# ML estimates for possibly hypothetical materials (not first-principles results)

SrCaGa3 [No. 63], (131) surface by ML-LDA -> work function Φ 3.54 eV
BaSb2Te4 [R-3m] by ML-r2SCAN+rVV10 -> average electron effective mass 0.194 m_e